# Learned estimates of DFT results for real and hypothetical materials

Q: What does ML-r²SCAN give for Pd1 Sb3 (space group Im-3)?
A: The cohesive energy with SOC is 3.18 eV per atom.